Approximate values: calculated results with some random noise added.

For the C$_{\mathrm{Al}}$–V$_{\mathrm{Al}}$ complex in α-Al$_2$O$_3$ (remark: C_Al–v_Al(-4) may not be converged; C_Al–v_Al(-5) may not be converged), approximate r2SCAN meta-GGA gives the transition level above valence band (-4/-5) as about 6.33 eV.
The approximate r2SCAN meta-GGA prediction for the transition level above valence band (+6/+4) of the C$_{\mathrm{O}}$–V$_{\mathrm{O}}$ complex in beta-Ga$_2$O$_3$ (C2/m) (remark: C_O–v_O(+6) may not be converged; the host may rearrange around C_O–v_O(+4); the host may rearrange around C_O–v_O(+6)) is 1.27 eV.
The transition level above valence band (+2/0) for the Y$_{\mathrm{La}}$–O$_{\mathrm{i}}$ complex in hexagonal La$_2$O$_3$ (P$\bar{3}$m1), according to approximate HSE06 hybrid DFT, is 1.01 eV.
We report the approximate r2SCAN meta-GGA transition level above valence band (0/-1) for P on N's site next to a vacancy of N in wurtzite GaN (P63mc) as 1.9 eV.
We consider the Sc$_{\mathrm{Hf}}$–Ta$_{\mathrm{Hf}}$ complex in hafnium zirconium oxide (HfZrO$_4$) (Pc, ordered alloy structure), for which the approximate r2SCAN meta-GGA transition level above valence band (+1/0) is 0.2 eV.
